ML-DFT (r2SCAN) gives tetragonal IO4SmTe2 (space group No. 123) a hole eff. mass of 0.63 m_e.

ML-DFT (r2SCAN) predicts that triclinic BaCa3Li6N8P2 (space group No. 1) has a hole eff. mass of 2.03 m_e.

ML-r2SCAN+rVV10 gives orthorhombic ordered Bi2Se0.5S2.5 (space group No. 74) a hole eff. mass of 0.48 m_e.

ML-r2SCAN+U+rVV10 gives trigonal CrH8O11Zn6 (space group No. 164) a hole eff. mass of 8.0 m_e.

ML-DFT (r2SCAN) predicts that orthorhombic CaF5RbTl2 (space group No. 71) has a hole eff. mass of 1.99 m_e.

ML-DFT (r2SCAN) predicts that SnWO4 (space group Ama2) has a hole eff. mass of 1.72 m_e.

ML-DFT (r2SCAN) predicts that trigonal Ga3Mn3O19PbSbSi4 (space group No. 150) has a hole eff. mass of 14.3 m_e.

ML-r2SCAN+U+rVV10 gives monoclinic Ba4F6H6Mn2 (space group No. 14) a hole eff. mass of 13.4 m_e.

ML-DFT (r2SCAN) predicts that orthorhombic F16Sc2Sr5 (space group No. 68) has a hole eff. mass of 14.0 m_e.

ML-r2SCAN+rVV10 predicts that monoclinic Ga2S5Si (space group No. 12) has a hole eff. mass of 1.57 m_e.

ML-DFT (r2SCAN) predicts that MgCdO2 (space group R-3m) has a hole eff. mass of 1.44 m_e.

ML-DFT (r2SCAN) gives tetragonal Na4Se4Sn (space group No. 114) a hole eff. mass of 1.68 m_e.